A fitted model's guesses for known or invented materials.

* Nd4Al2O9 (P21/c), (011) surface: ML-r²SCAN (remark: 4f levels left out) ionisation energy 5.07 eV
* Ag2InAlTe4 (P222_1, No. 17), (100) surface: ML-r²SCAN ionisation energy 5.34 eV
* KCsLa2V2O8 (P21/m), (101) surface: ML-r²SCAN ionisation energy 1.75 eV
* Ca2PuPbMo2O12 (I41/a), (001) surface: ML-r²SCAN ionisation energy 7.01 eV
* GdYTeO2 (P-3m1), (01-11) surface: ML-r²SCAN ionisation energy 4.17 eV
* Y6V2GeRu3O28 (P21), (102) surface: ML-r2SCAN+rVV10 ionisation energy 6.67 eV
* Cu2MgGeTe2S2 (C2), (101) surface: ML-r²SCAN ionisation energy 5.29 eV
* ZnHg3S4 (I-42m, No. 121), (110) surface: ML-r2SCAN+rVV10 ionisation energy 5.97 eV
* LiMgP (P-43m, No. 215), (100) surface: ML-r²SCAN ionisation energy 4.00 eV
* Sr2MgB2N4 (R-3m, No. 166), (11-20) surface: ML-r²SCAN ionisation energy 3.10 eV
* gallium monosulfide (P-3c1, No. 165), (10-12) surface: ML-r2SCAN+rVV10 ionisation energy 6.02 eV
* SrMn2Si2O7 (C2/c), (110) surface: ML-r2SCAN+U ionisation energy 5.25 eV